Values estimated by a neural network for possibly hypothetical materials (not first-principles results):

Crystal; Symmetry; Theory; Maximum on-site magnetic moment [μB]
MnFeGa4N6; R3m; ML-DFT (r2SCAN); 3.4
MoZn; Pm-3m; ML-DFT (r2SCAN); 0.6
V2As3O10; P21/m; ML-r2SCAN+rVV10; 0.9
IrPb3F6; Cmmm; ML-DFT (r2SCAN); 0.5
NiCd4Hg3Sn8Sb16; I-4; ML-r2SCAN+rVV10; 0.7
EuTeF7; P21/m; ML-r2SCAN+rVV10; 6
Fe15PbSe25; Cmce; ML-r2SCAN+rVV10; 3.4
Pb2CaMnO6; R3; ML-hybrid DFT (HSE06); 3.0